Machine-learning estimates, not calculations

| compound | case | theory | result |
|---|---|---|---|
| 2H-AlN | complex of a Sn atom occupying an Al site and Y on the Al site | surrogate HSE06 | neutral binding energy 0.18 eV |
| germanium | nearest-neighbor pair of a Be_i interstitial and a Sn atom occupying a Ge site | ML-estimated HSE06 | binding energy associated with Sn_Ge(0) + Be_i(0) → Sn_Ge–Be_i(0) 0.16 eV |